{"compound": "ZrCu4Al", "space_group": "R-3m", "method": "ML-r2SCAN", "bulk modulus K [GPa]": 147}